Output of a DFT surrogate for known or invented materials

monoclinic AgSb$_{2}$Se$_{3}$Br (P2$_{1}$/m), (210) facet / an ML model of the study of adsorption in HSE06+D4 (starting from r²SCAN+rVV10's structures) / adsorption energy E$_{ads}$ of CO calculated using HSE06 with the D4 dispersion correction: -0.30 eV
Mg2BC (Fmmm), (100) surface / an ML model of the study of adsorption in HSE06 (starting from r²SCAN's structures) / OH adsorption energy (HSE06): -1.84 eV
tetragonal HfO$_{2}$ (P4$_{2}$/nmc), (101) facet / an ML model of the study of adsorption in HSE06+D4 (starting from r²SCAN's structures) / F adsorption energy (HSE06+D4): 1.09 eV
tetragonal RuTm$_{2}$ (I4/mcm), (100) facet / ML-RPBE / E$_{ads}$(S) from RPBE: -3.08 eV
triclinic HgAu$_{15}$Ag$_{40}$ (P1), (1-10) facet / ML-RPBE / *CO adsorption energy ΔE from RPBE: -0.19 eV
hexagonal ZrS (P6$_{3}$/mmc), (10-10) facet / an ML model of the study of adsorption in HSE06 (starting from r²SCAN's structures) / E$_{ads}$(H) from HSE06: -0.99 eV
Pd3Ni (P63/mmc), (0001) surface / an ML model of the study of adsorption in HSE06 (starting from r²SCAN's structures) / OH adsorption energy (HSE06): 0.42 eV
TmRh2Si2 (I4/mmm), (103) surface / ML-r2SCAN / ΔE_O* (r2SCAN): -1.78 eV
hexagonal ThGaReAsW (P-62m), (21-30) facet / ML-RPBE / E$_{ads}$(O) from RPBE: -1.94 eV
CsCo4Te4 (C2/m), (001) surface / an ML model of the study of adsorption in HSE06+D4 (starting from r²SCAN's structures) / adsorption energy E$_{ads}$ of CO calculated using HSE06 with the D4 dispersion correction: -0.51 eV
tetragonal Ir$_{3}$MnSi$_{8}$ (P4/mmm), (104) facet / ML-RPBE / *HCOO adsorption energy ΔE from RPBE: -1.54 eV
C8H15F3N4O4 (P21), (101) surface / an ML model of the study of adsorption in HSE06 (starting from r²SCAN's structures) / E$_{ads}$(H) from HSE06: 0.88 eV
orthorhombic Au$_{2}$TaV (Amm2), (120) facet / ML-BEEF-vdW, on RPBE's structures / ΔE$_{ads}$ of H* (DFT, BEEF-vdW): -0.57 eV
monoclinic PuZr$_{3}$C$_{4}$ (C2/m), (10-1) facet / ML-BEEF-vdW, on RPBE's structures / BEEF-vdW adsorption energy of OH: -0.50 eV
cubic GaZnRuNi (F-43m), (100) facet / ML-RPBE / E$_{ads}$(S) from RPBE: -1.79 eV
NaCuSi6As6 (P2/m), (001) surface / an ML model of the study of adsorption in HSE06 (starting from r²SCAN's structures) / CO adsorption energy (HSE06): -0.19 eV
Sr2Ru3Ga (R-3m), (0001) surface / ML-r2SCAN / NH$_{3}$ adsorption energy (r2SCAN): -0.99 eV
orthorhombic PtMnBi$_{2}$O$_{8}$ (Cmmm), (100) facet / ML-RPBE / E$_{ads}$(O) from RPBE: 2.98 eV
orthorhombic TaSc$_{3}$N$_{4}$ (Cmmm), (111) facet / ML-r2SCAN / CH$_{3}$ adsorption energy (r2SCAN): 0.16 eV
tetragonal AuTi$_{2}$ (I4/mmm), (211) facet / ML-RPBE / *OH adsorption energy ΔE from RPBE: -1.97 eV
orthorhombic SnZn$_{2}$CN$_{4}$ (Pmn2$_{1}$), (010) facet / an ML model of the study of adsorption in HSE06+D4 (starting from r²SCAN's structures) / adsorption energy E$_{ads}$ of CO calculated using HSE06 with the D4 dispersion correction: -0.43 eV
tetragonal MgY$_{2}$Sb$_{4}$ (P-4m2), (103) facet / ML-RPBE / E$_{ads}$(H) from RPBE: -0.03 eV
tetragonal AlFe$_{2}$B$_{2}$ (I4$_{1}$/amd), (110) facet / ML-RPBE / E$_{ads}$(H) from RPBE: -0.29 eV
tetragonal LuBa$_{2}$O$_{3}$F (P4/nmm), (112) facet / an ML model of the study of adsorption in HSE06+D4 (starting from r²SCAN's structures) / H adsorption energy (HSE06+D4): -0.07 eV